Calculated results with some random noise added

The Al_Hf-La_Hf complex in m-HfO2 was studied in approximate HSE06, where its binding energy (positive if they attract) (Al_Hf(-1) + La_Hf(-1) → Al_Hf–La_Hf(-2)) equals 0.18 eV.